amorphous Fe53Bi28Zr19 by ML-r2SCAN (remark: a learned potential made the glass; the modulus is about 15% above a fully relaxed glass's) => modulus of elasticity 67 GPa